# Approximate values from a learned model for known or invented materials (not first-principles results)

We ran ML-r2SCAN+U on CuFeRh4O8 (F-43m, no. 216) and found that its energy by which FM order is favored over the best competing order is -2 meV per magnetic atom.

When VMoN (P4/nmm, no. 129) is calculated with ML-r²SCAN, the average volume per atom is 11 Å³/atom.

When La7Bi8 (P-1, no. 2) is calculated with ML-r2SCAN+rVV10, the DOS at the Fermi level is 0.38 per eV per atom.

We ran ML-GGA-PBEsol on YTa3N6 (P21/m, no. 11) and found that its ρ_calc is 10 g/cm^3.